These calculated values have been blurred a little, so none is exact

Within approximate r2SCAN, S migration by the vacancy mechanism in SiC in F-43m (3C, on Si's site, paired with a vacancy of Si, charge 0, unpaired electrons: 2) is found to have a migration barrier (in all three dimensions) of 4.49 eV.